According to ML-DFT-r2SCAN, Co16 Cu2 Ru1 S1 Y2 (P222_1) has a plasma frequency of 2.8 eV.
According to ML-r²SCAN+rVV10, Ge4 Sb1 Se5 (Immm) has a plasma frequency of 3.6 eV.
At the ML-DFT-r2SCAN level, Ag2 Pd1 Y8 (C2/m) shows a plasma frequency of 1.8 eV.
At the ML-DFT-r2SCAN level, Ni3 Pt15 S2 Se14 V1 (Cmm2) shows a plasma frequency of 1.3 eV.
At the ML-DFT-r2SCAN level, Ga7 Mg2 Mo7 Nb8 Ni16 (C222) shows a plasma frequency of 2.0 eV.
At the ML-DFT-r2SCAN level, B1 Lu5 Si3 (P6_3/mcm) shows a plasma frequency of 2.6 eV.
At the ML-DFT-r2SCAN level, Mg3CrRh4 (P4/mmm) shows a plasma frequency of 3.9 eV.
According to ML-DFT-r2SCAN, Ca1 Pr1 Sc2 Si3 (I4/mmm) has a plasma frequency of 1.8 eV.